Machine-learning estimates, not calculations

1. wurtzite BeO, Zr on the Be site beside In at a Be site: surrogate HSE06 (remark: shallow levels aren't counted) (+1/0) level measured from the valence band maximum 6.91 eV
2. AlAs, substitutional Ba on the Al sublattice diffusing with a Al vacancy in charge state -4, zinc-blende: ML-estimated r2SCAN rate-limiting migration barrier 2.34 eV